Estimates, from a fitted model

# ML-estimated lattice contribution to the thermal conductivity [W/mK]; ML-estimated highest optical mode frequency [cm^-1]; ML-estimated shear modulus [GPa]; ML-estimated thermal conductivity [W/m·K]; ML-estimated formation enthalpy [eV/atom]
BaN2Zn2: 4.23 507 54 3.63 -0.46
Cl7CuLa3Sn: 0.80 278 17.0 0.73 -2.20
FeP2Te: 10.8 458 67 8.7 -0.30
tetragonal CaS2Zn [P4/nmm]: 2.94 337 32.3 2.59 -1.67
Mg2P2Yb: 4.67 322 44.7 4.12 -1.14
S7SeTiZr3: 1.77 359 26.0 2.36 -1.64
Ce0.24Eu0.72Ru4As11.94: 3.66 315 71 3.31 -0.48
SbSiTi: 10.0 361 89 31.2 -0.54
Dy6NiTe2: 2.64 168 26.5 2.57 -0.86
CuFe3 [P63/mmc]: 9.5 294 52 33.1 0.07
Nd2PZn5: 2.65 272 49.0 12.8 -0.63
InS3Si: 2.91 611 19.0 1.61 -0.77
Eu0.94Pd3.6Sn0.4Sb12.08: 1.15 192 29.6 4.34 -0.40
BiMnOSe: 1.50 394 25.3 1.79 -1.00
orthorhombic Al2Eu5Sb6 [Pbam]: 1.17 246 23.8 1.28 -0.99